ML-r2SCAN+rVV10 and r2SCAN predicts that BaAgAuGeSe4 (space group C2) has a piezoelectric voltage constant g_33 maximized over crystal orientation of 103 mV m/N.
ML-r2SCAN+U gives Ca2Mo3O8 (space group #186) a piezoelectric voltage constant g_33 maximized over crystal orientation of 67 mV m/N.
ML-DFT-r2SCAN gives Rb6ZrWS8 (space group #216) a piezoelectric voltage constant g_33 maximized over crystal orientation of 100 mV m/N.
ML-r2SCAN+U and HSE06 predicts that InSnSbO6 (space group #102) has a piezoelectric voltage constant g_33 maximized over crystal orientation of 2 mV m/N.
ML-r2SCAN+rVV10 and r2SCAN predicts that BaCdAg2SnTe3S2 (space group P63) has a piezoelectric voltage constant g_33 maximized over crystal orientation of 95 mV m/N.
ML-DFT-r2SCAN predicts that SiMoPb6O11 (space group #155) has a piezoelectric voltage constant g_33 maximized over crystal orientation of 47 mV m/N.
ML-r2SCAN+U and HSE06 gives KCd(SiO3)F (space group #188) a piezoelectric voltage constant g_33 maximized over crystal orientation of 35 mV m/N.
ML-DFT-r2SCAN predicts that SnMo2O8 (space group #31) has a piezoelectric voltage constant g_33 maximized over crystal orientation of 144 mV m/N.
ML-r2SCAN+rVV10 and r2SCAN gives CuBe2BSe4 (space group #121) a piezoelectric voltage constant g_33 maximized over crystal orientation of 21 mV m/N.
ML-DFT-r2SCAN gives BeS (space group #186) a piezoelectric voltage constant g_33 maximized over crystal orientation of 21 mV m/N.
ML-r2SCAN+U gives Mg2Ti3O8 (space group #186) a piezoelectric voltage constant g_33 maximized over crystal orientation of 29 mV m/N.
ML-DFT-r2SCAN gives LaCd7Ge7P3N20 (space group #33) a piezoelectric voltage constant g_33 maximized over crystal orientation of 27 mV m/N.
ML-r2SCAN+U and HSE06 predicts that CaV2(PO4)2F2 (space group #1) has a piezoelectric voltage constant g_33 maximized over crystal orientation of 120 mV m/N.
ML-r2SCAN+U and HSE06 predicts that Mg2FePO6 (space group #146) has a piezoelectric voltage constant g_33 maximized over crystal orientation of 55 mV m/N.
ML-DFT-r2SCAN predicts that ZnSnSbP (space group #9) has a piezoelectric voltage constant g_33 maximized over crystal orientation of 11 mV m/N.
ML-r2SCAN+U and HSE06 gives InCrAcO6 (space group P42nm) a piezoelectric voltage constant g_33 maximized over crystal orientation of 58 mV m/N.
ML-DFT-r2SCAN predicts that Au2Bi4O9 (space group C2) has a piezoelectric voltage constant g_33 maximized over crystal orientation of 65 mV m/N.
ML-DFT-r2SCAN gives CaYGa3S7 (space group P21) a piezoelectric voltage constant g_33 maximized over crystal orientation of 86 mV m/N.
ML-DFT-r2SCAN predicts that Li3ScB2S6O24 (space group Pc) has a piezoelectric voltage constant g_33 maximized over crystal orientation of 46 mV m/N.
ML-DFT-r2SCAN predicts that MgSnAsP (space group #9) has a piezoelectric voltage constant g_33 maximized over crystal orientation of 20 mV m/N.
ML-DFT-r2SCAN gives ordered Mg0.5Cd0.5S (space group #216) a piezoelectric voltage constant g_33 maximized over crystal orientation of 81 mV m/N.
ML-r2SCAN+U and HSE06 predicts that MgW3(PO4)6 (space group #1) has a piezoelectric voltage constant g_33 maximized over crystal orientation of 40 mV m/N.
ML-DFT-r2SCAN gives Al(H2VO4)3 (space group #161) a piezoelectric voltage constant g_33 maximized over crystal orientation of 153 mV m/N.
ML-DFT-r2SCAN predicts that ZnSiAsP (space group #9) has a piezoelectric voltage constant g_33 maximized over crystal orientation of 9 mV m/N.
ML-DFT-r2SCAN gives Sr3(ScH4)3(ScS3) (space group Cmc21) a piezoelectric voltage constant g_33 maximized over crystal orientation of 34 mV m/N.
ML-r2SCAN and HSE06 predicts that Ag3Ho(CO3)3 (space group #156) has a piezoelectric voltage constant g_33 maximized over crystal orientation of 65 mV m/N.
ML-r2SCAN+rVV10 and r2SCAN gives Na2CdSnTe2S2 (space group C2) a piezoelectric voltage constant g_33 maximized over crystal orientation of 182 mV m/N.
ML-DFT-r2SCAN predicts that SnNb(PO4)3 (space group R3c) has a piezoelectric voltage constant g_33 maximized over crystal orientation of 19 mV m/N.
ML-DFT-r2SCAN predicts that Fe4CO4 (space group Cmc21) has a piezoelectric voltage constant g_33 maximized over crystal orientation of 58 mV m/N.
ML-r2SCAN+rVV10 and r2SCAN predicts that Mg2Ca2TeSe3 (space group C2) has a piezoelectric voltage constant g_33 maximized over crystal orientation of 147 mV m/N.